ML estimates (not first-principles results)

Q: What does ML-r2SCAN+rVV10 give for cesium rubidium tin phosphide (CsRb4SnP3) (C2/m, no. 12) (at T = 300 K)?
A: The lattice thermal conductivity without isotope scattering is 0.4 W/mK.